Machine-learning estimates, not calculations

Within estimated r²SCAN+rVV10, Fm-3m Co2FeAl(111) on Fm-3m Al(100) is found to have a work of separation W_sep of 4.18 J/m2.
a film of Ag(001) on pseudobrookite-structured Ta3N5(110) was studied in estimated r²SCAN+rVV10 (remark: this method failed its lab check), where its work of separation W_sep equals 1.1 J/m2.
Within estimated r²SCAN+rVV10, a film of RuAl(110) on CoO-ended delafossite-structured PtCoO2(01−11) (remark: this method has passed no lab check, and failed one on pairs that react) is found to have a work of separation W_sep of 2.87 J/m2.
Within estimated r²SCAN+rVV10, Rh(111) on TaN(110) (rock salt structure) (remark: this method has passed no lab check, and failed one on pairs that react) is found to have a work of separation W_sep of 4.53 J/m2.
Within estimated r²SCAN+rVV10, a film of monoclinic TaSe3(10-1) on rhombohedral RbLuO2(0001) (remark: this method failed a lab check: work of separation) is found to have a work of separation W_sep of 0.42 J/m2.
a film of orthorhombic BeSiN2(010) on monoclinic ZnSiO3(110) was studied in estimated r²SCAN+rVV10, where its work of separation W_sep equals 1.56 J/m2.
a film of fcc Cu(100) on rhombohedral MoB2(10-11) was studied in estimated r²SCAN+rVV10, where its work of separation W_sep equals 4.01 J/m2.
a film of Fe(110) on SiC(11−20) (4H type) was studied in estimated r²SCAN+rVV10 (remark: this method failed its lab check), where its work of separation W_sep equals 3.71 J/m2.
Fd-3m CoCr2O4(111) on Fm-3m SrF2(110) was studied in estimated r²SCAN+rVV10, where its work of separation W_sep equals 1.06 J/m2.
a film of orthorhombic NbB(001) on fcc Co(111) was studied in estimated r²SCAN+rVV10, where its work of separation W_sep equals 4.18 J/m2.
Within estimated r²SCAN+rVV10, P63/mmc AuSn(10-11) on F-43m GaP(110) (remark: this method failed a lab check: work of separation) is found to have a work of separation W_sep of 1.01 J/m2.
Co(0001) on Sn-ended Zr2SnC(0001) (211 MAX structure) was studied in estimated r²SCAN+rVV10 (remark: this method has passed no lab check, and failed one on pairs that react), where its work of separation W_sep equals 3.31 J/m2.
Within estimated r²SCAN+rVV10, a film of pyrite-type PtAs2(100) on cubic ZnGa2O4(100) is found to have a work of separation W_sep of 1.65 J/m2.
a film of cubic CuBr(110) on tetragonal CdSiAs2(110) was studied in estimated r²SCAN+rVV10, where its work of separation W_sep equals 0.84 J/m2.
a film of cubic ScPdSb(110) on cubic Mg2Ge(110) was studied in estimated r²SCAN+rVV10, where its work of separation W_sep equals 1.99 J/m2.
a film of cubic LaRu2(100) on tetragonal Cr5B3(001) was studied in estimated r²SCAN+rVV10, where its work of separation W_sep equals 4.66 J/m2.
Within estimated r²SCAN+rVV10, a film of orthorhombic W2C(010) on grossite CaAl4O7(100) (remark: this method failed a lab check: work of separation) is found to have a work of separation W_sep of 1.69 J/m2.
Within estimated r²SCAN+rVV10, a film of hexagonal Mo2GaC(10-12) on cubic HfN(100) is found to have a work of separation W_sep of 2.69 J/m2.
Within estimated r²SCAN+rVV10, a film of triclinic HfZrO4(101) [baddeleyite (-101)] on cubic BeS(100) is found to have a work of separation W_sep of 1.84 J/m2.
Within estimated r²SCAN+rVV10, a film of NiAl(110) on HfO2(−111) (baddeleyite type) (remark: this method failed a lab check: a work of adhesion's change between two substrates) is found to have a work of separation W_sep of 1.03 J/m2.
a film of hexagonal Ti5Si3(10-10) on cubic Cs2TeCl6(110) was studied in estimated r²SCAN+rVV10 (remark: this method failed a lab check: work of separation), where its work of separation W_sep equals 2.74 J/m2.
a film of rutile IrO2(101) on orthorhombic InPO4(010) was studied in estimated r²SCAN+rVV10 (remark: this method failed a lab check: work of separation), where its work of separation W_sep equals 0.93 J/m2.
a film of Ce(001) on zircon-structured ScPO4(100) was studied in estimated r²SCAN+rVV10 (remark: this method failed a lab check: a work of adhesion's change between two substrates), where its work of separation W_sep equals 1.17 J/m2.
a film of L12 ThRh3(110) on cubic Li2Te(111) was studied in estimated r²SCAN+rVV10 (remark: this method failed a lab check: work of separation), where its work of separation W_sep equals 1.78 J/m2.
Within estimated r²SCAN+rVV10, P63/mmc Mo2GaC(10-12) on P63/mmc Tm(0001) is found to have a work of separation W_sep of 3.78 J/m2.
a film of orthorhombic Mo2C(111) on fcc Co(111) was studied in estimated r²SCAN+rVV10, where its work of separation W_sep equals 3.77 J/m2.
Within estimated r²SCAN+rVV10, a film of rhombohedral LaCuO3(01-12) on monoclinic BiO2(100) (remark: this method failed a lab check: work of separation) is found to have a work of separation W_sep of 0.94 J/m2.
Within estimated r²SCAN+rVV10, a film of AgMg(110) on rock salt-structured VC(110) (remark: this method has passed no lab check, and failed one on pairs that react) is found to have a work of separation W_sep of 2.87 J/m2.
a film of orthorhombic SrHfO3(010) on orthorhombic Sb2Se3(100) was studied in estimated r²SCAN+rVV10, where its work of separation W_sep equals 0.5 J/m2.
Within estimated r²SCAN+rVV10, a film of cubic ScNiSb(110) on rhombohedral RbNdSe2(10-14) is found to have a work of separation W_sep of 0.81 J/m2.
a film of B2 PrMg(100) on hexagonal Ta2GaC(0001) was studied in estimated r²SCAN+rVV10, where its work of separation W_sep equals 2.98 J/m2.
P-3m1 ZrS2(0001) on R-3 YI3(0001) was studied in estimated r²SCAN+rVV10, where its work of separation W_sep equals 0.21 J/m2.